Task: estimate the ML-r²SCAN result for Sr₂CuRe₃Pd₂W₆ in P2/m, no. 10.
Answer: elastic stiffness C66 70 GPa

Q: What does ML-r²SCAN give for Mg₁₀Sn₃PdAu in P2₁/m, no. 11?
A: The minimum unscreened plasma energy over polarizations is 3.0 eV.

Q: What does ML-r²SCAN give for Mg2Fe2O5 in Pnma (at 300 K)?
A: The lattice thermal conductivity is 8 W/(m·K).

Q: What does ML-r²SCAN give for TaMo₆ in I4/mmm, no. 139?
A: The E_coh with spin-orbit coupling is 6.0 eV per atom.